Estimated by a model fitted to DFT

Within surrogate r2SCAN+rVV10, Ag(111) on a Sc5Si3(0001) substrate is found to have an interfacial work of separation of 2.22 J/m2.